These calculated values have been blurred a little, so none is exact

Q: What does approximate HSE06 give for the Y_Hf substitutional defect immediately neighbouring substitutional C on the O site in monoclinic HfO2?
A: The complex binding energy for total charge 0 is 0.43 eV.

Task: estimate the approximate HSE06 result for a complex of carbon in place of one oxygen atom and a carbon atom occupying an oxygen site in β-Ga2O3 (remark: C_O–C_O(+4) may not be converged; the host may rearrange around C_O–C_O(+4)).
Answer: transition level for +4/+2 relative to the VBM 1.71 eV

Q: What does approximate HSE06 give for the Li_Al-S_N pair in 2H-AlN?
A: The 0/-1 ionization level above the VBM is 1.51 eV.